Surrogate-model predictions for possibly hypothetical materials (not first-principles results):

Calculations on Al0.875Ga0.125As0.25P0.6875Sb0.0625/In0.1875Al0.8125P on GaAs(001) with ML-HSE06+SOC (remark: this method failed a lab check) yield a valence band offset (Al$_{0.875}$Ga$_{0.125}$As$_{0.25}$P$_{0.6875}$Sb$_{0.0625}$ relative to In$_{0.1875}$Al$_{0.8125}$P) of 0.31 eV.